These calculated values have been blurred a little, so none is exact

Formula	Space group	System	Method	Remark	Result
Si	Fd-3m	S migration by the interstitial mechanism, diamond-cubic, charge 0	approximate r²SCAN	-	E_mig for 3D diffusion 1.56 eV
C	Fd-3m	Be on C's site next to Si on C's site	approximate HSE06	-	E_bind ((Be_C-Si_C)[2-] from Be_C[2-] + Si_C[0], energy cost of separating the pair) -1.91 eV
monoclinic ZrHfO4	#7	oxygen vacancy paired with a gallium dopant on a hafnium site, ordered alloy	approximate HSE06	-	E_bind (neutral defects, energy cost of separating the pair) 3.81 eV
beta-Si3N4	-	magnesium dopant on a silicon site paired with an aluminum dopant on a silicon site	approximate HSE06	the host may rearrange around Al_Si–Mg_Si(+1)	(1+/0) level relative to the valence band maximum 0 eV
bixbyite In2O3	-	interstitial argon (Ar_i) diffusion, net charge 0	approximate r²SCAN	-	E_mig for 3D diffusion 2.7 eV
3C-SiC	-	interstitial copper (Cu_i) diffusion, singly positive	approximate HSE06	-	E_mig for 3D diffusion 1.6 eV
zinc blende GaAs	-	magnesium dopant on a gallium site paired with an indium dopant on a gallium site	approximate HSE06	-	E_bind ((In_Ga-Mg_Ga)[1-] from In_Ga[0] + Mg_Ga[1-], energy cost of separating the pair) -0.49 eV
α-quartz SiO2	#154	lithium at an interstitial site paired with an aluminum dopant on a silicon site	approximate HSE06	-	E_bind ((Al_Si-Li_i)[0] from Al_Si[1-] + Li_i[1+], energy cost of separating the pair) 1.22 eV
rhombohedral perovskite AlLaO3	-	silicon dopant on an aluminum site paired with a fluorine dopant on an oxygen site	approximate HSE06	-	E_bind ((F_O-Si_Al)[2+] from F_O[1+] + Si_Al[1+], energy cost of separating the pair) -0.01 eV
monoclinic HfO2	#14	hydrogen at an interstitial site paired with a tungsten dopant on a hafnium site	approximate HSE06	-	E_bind ((W_Hf-H_i)[0] from W_Hf[1+] + H_i[1-], energy cost of separating the pair) 1.3 eV
β-Ga2O3	-	interstitial chlorine (Cl_i) diffusion, singly positive	approximate HSE06	-	migration energy along [0 1 0] 0.7 eV
baddeleyite (ZrO2)	-	hafnium dopant on a zirconium site paired with a hafnium dopant on a zirconium site	approximate HSE06	-	E_bind (Fermi level at the host's own trapped hole's level, energy cost of separating the pair) -0.25 eV
ordered zinc blende GaInAs2	-	interstitial fluorine (F_i) diffusion, singly negative	approximate HSE06	The lowest form's or the saddle's largest moves, in the smaller cell and then in HSE06, add up to over 0.8 Å, so HSE06's value is less sure	migration barrier within the (0 0 1) plane 0.8 eV
θ-Al2O3	-	magnesium dopant on an aluminum site paired with a hafnium dopant on an aluminum site	approximate HSE06	-	E_bind ((Hf_Al-Mg_Al)[2-] from Hf_Al[1-] + Mg_Al[1-], energy cost of separating the pair) -0.1 eV
fluorite CaF2	-	calcium vacancy	approximate HSE06	the host may rearrange around v_Ca(+1); a lower state of v_Ca(+1) may be missing; the host may rearrange around v_Ca(0)	(1+/0) level relative to the valence band maximum 1.08 eV
hexagonal GaN	-	iron dopant on a gallium site paired with a fluorine dopant on a nitrogen site	approximate HSE06	-	E_bind ((F_N-Fe_Ga)[1+] from F_N[2+] + Fe_Ga[1-], energy cost of separating the pair) 1.85 eV